Predictions of a model fitted to DFT (not calculations)

## amorphous Ca50Si50 oxynitride with 20% N
ML-r2SCAN+rVV10 results
remark: a learned potential made the glass
formation energy: -2.83 eV/atom

## hexagonal Ti₆B₂P (space group No. 189)
ML-r2SCAN results
shear modulus: 124 GPa

## NbCo3 (space group Pm-3m), Nb and Co on each other's sites, charge: 0
ML-r2SCAN results
energy to exchange two nearby atoms: 2.01 eV

## amorphous Sn73K11In8Ge8 oxide
ML-r2SCAN results
remark: a learned potential made the glass
static dielectric constant: 13.3

## Pd3B on H-terminated diamond(001)
ML-r2SCAN with HSE06 band edges results
remark: this method failed a lab check
electron barrier: 4.87 eV

## In₀.₅₆₂₅Al₀.₀₆₂₅Ga₀.₃₇₅As/ZnS₁₋ₓTeₓ (x = 0.25) interface (substrate: GaAs(001))
ML-HSE06+SOC results
remark: this method failed a lab check
hole barrier from the first layer into the second: 0.82 eV

## LaS deposited on Si (111), with interfacial C
ML-r2SCAN results
interface energy: 0.87 J/m²

## orthorhombic Cd₃B₂O₆ (space group No. 20)
ML-PBE0 results
static dielectric constant: 9.5

## Ba2HfO4 (space group I4/mmm), neutral Hf vacancy, Hf-rich
ML-r2SCAN results
formation energy: 16.07 eV

## monoclinic Mg₃LiNaB₈C₁₀ (space group No. 4)
ML-r2SCAN+rVV10 results
formation energy: -0.19 eV/atom

## orthorhombic PdHf₂Ta (space group No. 65), (001) slab
an ML model of the study of adsorption in HSE06 (starting from r2SCAN's structures) results
adsorption energy of CH3 by HSE06: -0.11 eV

## YGa on diamond(111)
ML-r2SCAN results
interface energy: 2.83 J/m²